Surrogate-model predictions

ML-estimated HSE06 gives the (Mg_Si–B_Si) defect complex in 4H-SiC (remark: shallow levels aren't counted) a transition level ε(0/-1) measured from the VBM of 0.7 eV.
ML-predicted HSE06 predicts that the (Ge_Si–F_Si) defect complex in diamond cubic Si in Fd-3m has a binding energy E_b (energy released on pairing) for Fermi energy at mid-gap of 0.49 eV.
estimated HSE06 predicts that the (Na_Al–Na_Al) defect complex in 2H-AlN (remark: shallow levels aren't counted) has a transition level ε(0/-1) measured from the VBM of 1.6 eV.
estimated HSE06 gives the (Zr_Mg–N_O) defect complex in periclase (MgO) (remark: shallow levels aren't counted) a transition level ε(+1/0) measured from the VBM of 5.52 eV.
ML-estimated HSE06 predicts that the (Na_i–Li_Si) defect complex in α-quartz SiO2 (remark: shallow levels aren't counted) has a transition level ε(+2/+1) measured down from the CBM of 7.56 eV.
ML-r2SCAN predicts that vacancy-assisted diffusion of substitutional Ag on Ir sites in Ir in Fm-3m (fcc) has a migration barrier of 2.48 eV.
surrogate HSE06 gives a vanadium interstitial defect neighboring N replacing O in wurtzite ZnO a binding energy E_b (energy released on pairing) for (N_O–vanadium_i)⁺¹ from N_O⁻¹ + vanadium_i⁺² of 1.66 eV.
ML-estimated HSE06 gives the (Va_N–In_B) defect complex in c-BN (remark: shallow levels aren't counted) a transition level ε(+1/0) measured from the VBM of 3.72 eV.
ML-estimated HSE06 predicts that the (I_Ge–B_Ge) defect complex in diamond-cubic Ge has a binding energy E_b (energy released on pairing) for Fermi energy at mid-gap of 0.64 eV.
surrogate HSE06 predicts that the (Va_N–La_Si) defect complex in Si2N2O in Cmc2_1 has a binding energy E_b (energy released on pairing) for (La_Si–Va_N)⁻¹ from La_Si⁻¹ + Va_N⁰ of 2.21 eV.
ML-estimated r2SCAN gives migration of the N interstitial in ZrO2 in P4_2/nmc (tetragonal, q=+1) a migration barrier of 1.33 eV.
estimated HSE06 predicts that Re migration by the interstitial mechanism in Al2O3 in R-3c (corundum, charge +2) has a migration barrier of 3.43 eV.